- hexagonal BN(0001) deposited on cubic Na$_2$S(111): ML-r²SCAN+rVV10 (remark: this method failed a lab check) interface separation energy 0.27 J m-2
- hexagonal BeO(10$\bar{1}$0) deposited on cubic BaSnO$_3$(110): ML-r²SCAN+rVV10 (remark: this method failed a lab check) interface separation energy 1.30 J m-2
- P63/mmc Ru(0001) on Pa-3 MgSe2(100): ML-r²SCAN+rVV10 (remark: this method failed a lab check) interface separation energy 2.26 J m-2
- δ-NbN(100) deposited on cubic CaTe(100): ML-r²SCAN+rVV10 (remark: this method failed a lab check) interface separation energy 0.71 J m-2